Surrogate-model predictions for known or invented materials (not simulated directly).

We ran ML-hybrid DFT (HSE06) on a-Se-As-Ga (21 at.% As and 19 at.% Ga, balance Se) (remark: a learned potential made the glass) and found that its estimated energy gap excluding band tails is 2.1 eV. When amorphous Y38Si32Sr30 oxide is calculated with ML-hybrid DFT (HSE06) (remark: a learned potential made the glass), the estimated band gap (tail states included) is 5.2 eV. When a-Si24.1Sc8.9Ti2.5O60.7N3.9 is calculated with ML-DFT (r2SCAN) (remark: a learned potential made the glass), the estimated band gap (tail states included) is 3.1 eV. We ran ML-DFT (r2SCAN) on amorphous La33Al30Si20Ta17 oxide (remark: a learned potential made the glass) and found that its estimated band gap (tail states included) is 4.2 eV. We ran ML-r²SCAN+D3 on a-Se-Si-Sb (17 at.% Si and 16 at.% Sb, balance Se) (remark: a learned potential made the glass) and found that its estimated energy gap excluding band tails is 1.9 eV. When a-As-Sb-Te (24 at.% Sb and 10 at.% Te, balance As) is calculated with ML-hybrid DFT (HSE06) (remark: a learned potential made the glass), the estimated energy gap excluding band tails is 1.4 eV. When a-As-Te-Se-Sb (37 at.% Te, 12 at.% Se and 8 at.% Sb, balance As) is calculated with ML-r²SCAN+D3 (remark: a learned potential made the glass), the estimated energy gap excluding band tails is 1.1 eV. We ran ML-hybrid DFT (HSE06) on a-Ga25.7Al15.1O55N4.1 (remark: a learned potential made the glass) and found that its estimated band gap (tail states included) is 4.0 eV. We ran ML-DFT (r2SCAN) on a-Si28.3Sr11.6O43.9N16.2 (remark: a learned potential made the glass) and found that its estimated band gap (tail states included) is 3.4 eV. We ran ML-DFT (r2SCAN) on a-Si-Ta-Y-O (cation ratio Si:Ta:Y = 77:13:10) (remark: a learned potential made the glass) and found that its estimated band gap (tail states included) is 4.2 eV. We ran ML-hybrid DFT (HSE06) on a-Ge35.8O49.4N14.8 (remark: a learned potential made the glass) and found that its estimated band gap (tail states included) is 3.5 eV. We ran ML-DFT (r2SCAN) on a-Al-Si-Mg-O (cation ratio Al:Si:Mg = 40:32:28) (remark: a learned potential made the glass) and found that its estimated band gap (tail states included) is 4.2 eV. When amorphous S59La41 oxide is calculated with ML-DFT (r2SCAN) (remark: a learned potential made the glass), the estimated band gap (tail states included) is 4.2 eV. We ran ML-hybrid DFT (HSE06) on a-Si31.4Mg3.9Sc3.9O37.1N23.7 (remark: a learned potential made the glass) and found that its estimated band gap (tail states included) is 4.2 eV. We ran ML-r²SCAN+D3 on amorphous As9Se91 (remark: a learned potential made the glass) and found that its estimated energy gap excluding band tails is 1.6 eV. We ran ML-hybrid DFT (HSE06) on a-Mg-Si-Sc-O (cation ratio Mg:Si:Sc = 41:39:20) (remark: a learned potential made the glass) and found that its estimated band gap (tail states included) is 5.5 eV. When a-Al-Si-Sr-O (cation ratio Al:Si:Sr = 75:15:10) is calculated with ML-DFT (r2SCAN) (remark: a learned potential made the glass), the estimated band gap (tail states included) is 4.2 eV. We ran ML-hybrid DFT (HSE06) on a-Si23.7Ca14.5Sc2O49.6N10.2 (remark: a learned potential made the glass) and found that its estimated band gap (tail states included) is 4.6 eV. We ran ML-hybrid DFT (HSE06) on a-Si-Ti-Y-Al-O (cation ratio Si:Ti:Y:Al = 41:27:19:13) (remark: a learned potential made the glass) and found that its estimated band gap (tail states included) is 4.6 eV. We ran ML-DFT (r2SCAN) on amorphous Sb55Ta45 oxynitride with 22% N (remark: a learned potential made the glass) and found that its estimated band gap (tail states included) is 2.4 eV. We ran ML-DFT (r2SCAN) on amorphous Al49As44La7 oxide (remark: a learned potential made the glass) and found that its estimated band gap (tail states included) is 3.7 eV. We ran ML-hybrid DFT (HSE06) on a-Si29.5La7.8O46.4N16.3 (remark: a learned potential made the glass) and found that its estimated band gap (tail states included) is 4.6 eV. When a-Se-Ge-Si-S (21 at.% Ge, 19 at.% Si and 19 at.% S, balance Se) is calculated with ML-hybrid DFT (HSE06) (remark: a learned potential made the glass), the estimated energy gap excluding band tails is 2.5 eV. We ran ML-DFT (r2SCAN) on a-La38.9Sc4.3O40.9N15.9 (remark: a learned potential made the glass) and found that its estimated band gap (tail states included) is 2.3 eV.